Output of a DFT surrogate for possibly hypothetical materials (not calculations):

[ML-r²SCAN+rVV10] Cu3SeS(031) surface [Ama2]: surface formation energy = 0.52 J/m2
[ML-r2SCAN meta-GGA] RuAu2SnGe [P4/nmm]: ħω_p = 4.37 eV
[ML-r²SCAN+rVV10] C9H10N2S2 [P-1]: hole effective mass = 5.8 m_e
[ML-DFT (PBEsol)] Nb4Ge3(001) surface [P2/m]: surface formation energy = 1.84 J/m2
[ML-r²SCAN with HSE06's shift] SiO2–HfO2 glass (69 mol% SiO2, 31 mol% HfO2) (remark: a learned potential made the glass; this method failed a lab check): estimated optical band gap (Tauc) = 6.25 eV
[ML-r²SCAN+D3] Ge8As22Sb7Te20S43 glass (at.%) (remark: a learned potential made the glass): ΔE_form = -0.07 eV per atom
[ML-HSE06 hybrid DFT] SnMg2 [Pbcn], (110) surface, from the bulk band edges: VBM depth below vacuum = 4.02 eV
[ML-r²SCAN+U] LiGePO4 [Pnma], at 300 K: lattice contribution to thermal conductivity in the isotopically pure limit = 1.98 W m-1 K-1
[ML-r2SCAN meta-GGA] RuIr2Zn9 [I4/mmm]: heat of formation = -0.21 eV per atom
[ML-r2SCAN meta-GGA] KPa2ScP4(10-17) surface [R-3m]: electron work function = 3.17 eV
[ML-r²SCAN, quasi-harmonic to first order] Zr4NbN5 [Pm]: mean linear thermal expansion coefficient at room temperature from r2SCAN = 6.5 ppm/K
[ML-r²SCAN with HSE06 band edges] C4H8B8N2 [Pm], N_C center (remark: further charges may be stable): (+/0) charge transition level above the VBM = 1.93 eV
[ML-r²SCAN+rVV10] 1L-WSe2 supported on Cr(110): unrelaxed W_sep = 1.42 J/m2
[ML-HSE06 hybrid DFT] PdAu3I8 [C2/m]: estimated band gap = 0.00 eV
[ML-HSE06 hybrid DFT] Pb5PdHf4O15 [Cmm2]: ε_inf = 5.37
[ML-r2SCAN meta-GGA] Rb3ScNb2O8 [P-3m1]: ε_inf = 3.21
[ML-r²SCAN+rVV10] UMoC2 [Pnma]: shear modulus of elasticity = 152 GPa
[ML-r²SCAN+rVV10] SrBi2Se4 [Fd-3m]: CBM effective mass = 0.32 m_e
[ML-HSE06+SOC] InxGa1−xAs (x = 0.375)–AlxGa1−xP (x = 0.125) heterointerface (substrate: In0.5625Al0.4375P(001)) (remark: this method failed a lab check): VBO (In0.375Ga0.625As − Al0.125Ga0.875P) = 0.42 eV
[ML-r²SCAN+U] Li4Mg2Ni2Sc3AlO12 [C2]: shear modulus of elasticity = 104 GPa
[ML-DFT (PBEsol)] HfV(110) surface [P2/m]: electron work function = 3.91 eV
[ML-r²SCAN+rVV10] thallium triiodide (TlI3) [Pnnm]: bulk modulus B = 14.2 GPa
[ML-r²SCANh] TlScMo2O8 [P-3m1]: heat of formation = -2.38 eV per atom
[ML-r2SCAN meta-GGA] Cs10V3C4N5O26 [I-42d]: ε_inf = 2.64